In place of calculations or measurements, all entries below give a machine-learned model's estimate of what the named method would yield. Some random noise has been added.

Note on interstitial Li next to interstitial N in C (Fd-3m): pairing energy (neutral defects, isolated defects minus complex) with ML-estimated HSE is about 4.0 eV.
The ML-estimated HSE functional places the binding energy Eb for neutral pair from neutral constituents (isolated defects minus complex) for the Feᵢ–P_O pair in rutile GeO₂ (P4₂/mnm) at about 2.6 eV.
The ML-estimated HSE result for the binding energy for neutral defects (positive if bound) of a Fe substitutional on Zr complexed with an interstitial Cu atom in zircon (ZrSiO₄) is about 6.0 eV.
The binding energy of the complex for neutral pair from neutral constituents (positive if bound) that ML-estimated HSE assigns to Br on Se's site next to interstitial Hf in 2H-WSe2 (P63/mmc) is -0.06 eV.
Entry for the Nb-Zn pair (Nb_{i}–Zn_{i}) in tetragonal tin monoxide: ML-estimated HSE complex binding energy (neutral defects, positive means attraction) = 0.3 eV.
ML-estimated HSE binding energy of the complex for neutral defects (energy cost of separating the pair) for a defect pair of a H-on-N substitution and a Sb-on-Si substitution in β-Si3N4: 5.3 eV.
Modelling the first-neighbour pair formed by an extra Li atom on the monolayer and Sb on the S sublattice in single-layer MoS₂ with ML-estimated HSE, one finds that the binding energy (separated minus paired, all defects neutral) is 1.2 eV.
Entry for a complex of a vacant oxygen site and phosphorus at the oxygen position in B1 MgO: ML-estimated HSE binding energy of the complex (neutral pair from neutral constituents, positive means attraction) = about 3.08 eV.
Going by ML-estimated HSE, the association energy (isolated defects minus complex) for neutral pair from neutral constituents for F on O's site next to interstitial O in HfZrO4 (Pc, an ordered alloy) should be 3.73 eV.
The table lists the ML-estimated HSE binding energy for neutral defects (energy cost of separating the pair) for Mo on Ga's site next to interstitial Fe in zinc-blende GaAs (F-43m) as about 1.6 eV.
When a Ti interstitial defect next to a La-site vacancy (Tiᵢ–V_La) in rhombohedral perovskite LaAlO₃ is treated with ML-estimated HSE, the complex binding energy (energy cost of separating the pair) for neutral defects is about 9.9 eV.
Method: ML-estimated HSE; property: binding energy; structure: the Se_S substitutional defect next to N occupying one S site in single-layer WS₂ (remark: all defects neutral); value: about 1.1 eV.
[ML-estimated HSE] The pair stabilization energy (energy saved by combining two neutral defects into a neutral complex) for the nearest-neighbour configuration of Ni at a site normally held by Mo and Na substituting for Mo in single-layer MoSe₂ is 1.1 eV.
ML-estimated HSE puts the pairing energy (isolated defects minus complex) for neutral defects for Na on Ti's site next to W on Ti's site in anatase TiO2 (I41/amd) at 2.2 eV.
Here the binding energy E_b for neutral pair from neutral constituents (positive = bound) for a nearest-neighbor Br_O–Sb_O pair in rutile (titania) is given by ML-estimated HSE as about 1.4 eV.
Entry for a Cr interstitial complexed with a substitutional Zn impurity at the Ga site in wurtzite GaN: ML-estimated HSE complex binding energy (positive if bound) for neutral pair from neutral constituents = about 3.7 eV.
Based on ML-estimated HSE, the binding energy (positive if they attract) (between neutral defects) for the P_O–As_La pair in hexagonal lanthana is estimated at 3.7 eV.
